Rough figures, taken from calculations and perturbed at random

Compound	Symmetry	System	Method	Remark	Result
h-boron nitride	-	B_N defect	approximate hybrid DFT (HSE06)	B_N(+1) may not be converged	E(+/0) - E_VBM 0.48 eV
CuAu-I ordered In₀.₅Ga₀.₅As	-	Si_In–V_As center, ordered alloy phase	approximate hybrid DFT (HSE06)	the host may rearrange around Si_In–v_As(0)	E(2+/0) - E_VBM 0.4 eV
HfO2	Pca21	Mg on Hf's site next to Si on Hf's site	approximate hybrid DFT (HSE06)	some electrons of Mg_Hf–Si_Hf(-4) may be the host's own; Mg_Hf–Si_Hf(-4) may not be converged	E(3−/4−) - E_VBM 5.61 eV
IGZO	P2/m, No. 10	Li_Zn–V_Zn center, ordered alloy phase	approximate hybrid DFT (HSE06)	-	E(2−/3−) - E_VBM 1.55 eV